Surrogate-model predictions

cubic RhSi(110) on top of cubic Li2Te(110) / ML-estimated r²SCAN+rVV10 (remark: this method failed a lab check: work of separation) / ideal work of separation (W_sep) 0.9 J/m2
tetragonal WB(112) on top of cubic SrPd2(100) / ML-estimated r²SCAN+rVV10 / ideal work of separation (W_sep) 2.7 J/m2
R32 Ni3S2(10-11) on R-3m PdCoO2(0001) / ML-estimated r²SCAN+rVV10 / ideal work of separation (W_sep) 3.3 J/m2
orthorhombic ZrGe2(021) on top of cubic ZnAl2O4(110) / ML-estimated r²SCAN+rVV10 (remark: this method failed a lab check: work of separation) / ideal work of separation (W_sep) 1.1 J/m2
cubic MgPd(110) on top of rhombohedral Bi2Te3(0001) / ML-estimated r²SCAN+rVV10 (remark: this method failed a lab check: work of separation) / ideal work of separation (W_sep) 0.9 J/m2
tetragonal Zr2Ni(211) on top of body-centered tetragonal In(001) / ML-estimated r²SCAN+rVV10 / ideal work of separation (W_sep) 2.9 J/m2
cubic Nb3Al2C(110) on top of pyrochlore Lu2Sn2O7(110) / ML-estimated r²SCAN+rVV10 (remark: this method failed a lab check: work of separation) / ideal work of separation (W_sep) 2.5 J/m2
rhombohedral Ni3C(10-14) on top of cubic Ag2O(100) / ML-estimated r²SCAN+rVV10 (remark: this method failed a lab check: work of separation) / ideal work of separation (W_sep) 3.4 J/m2
P63/m Nb3S4(10-10) on Pa-3 PdSb2(100) / ML-estimated r²SCAN+rVV10 / ideal work of separation (W_sep) 1.3 J/m2
LiF(001) (rock salt structure) with a Ca(111) overlayer / ML-estimated r²SCAN+rVV10 (remark: this method failed a lab check: a work of adhesion's change between two substrates) / separation work 0.3 J/m2
orthorhombic Zn2SnO4(001) [spinel (100)] on top of half-Heusler LiAlGe(110) / ML-estimated r²SCAN+rVV10 / ideal work of separation (W_sep) 1.7 J/m2
Pm-3m HoTl(111) on Pm-3m TaIr3(111) / ML-estimated r²SCAN+rVV10 / ideal work of separation (W_sep) 3.5 J/m2